Surrogate-model predictions

P4/mbm YB4(001) on I4/mmm In(110); ML-estimated r2SCAN+rVV10; work of separation per unit area 2 J/m²
cubic BaSe(100) covered by hexagonal WS2(0001); ML-estimated r2SCAN+rVV10; work of separation per unit area 0.32 J/m²
Pm-3n Mo3Ga(110) on P42/nmc Nb4O5(100); ML-estimated r2SCAN+rVV10; work of separation per unit area 4.01 J/m²
F-43m InSb(110) on P213 OsSi(110); ML-estimated r2SCAN+rVV10; work of separation per unit area 1.96 J/m²
ReO3-type ScF3(110) covered by orthorhombic CoGe2(111); ML-estimated r2SCAN+rVV10 (remark: this method failed a lab check: work of separation); work of separation per unit area 0.31 J/m²
FeB-type TiB(001) covered by inverse perovskite Ti3AlN(110); ML-estimated r2SCAN+rVV10; work of separation per unit area 5.09 J/m²
F-43m CuI(110) on P42/mnm TiO2(110); ML-estimated r2SCAN+rVV10; work of separation per unit area 0.26 J/m²
fcc Cu(100) covered by orthorhombic SrSn(001); ML-estimated r2SCAN+rVV10; work of separation per unit area 1.75 J/m²